ML estimates for possibly hypothetical materials (not calculations)

crystal	space group	method	electronic dipole polarizability [Å³ per formula unit]
LuZnAsO	P4/nmm, No. 129	ML-r²SCAN	11.6
Li3DyV2O8	P-3m1	ML-HSE	18.5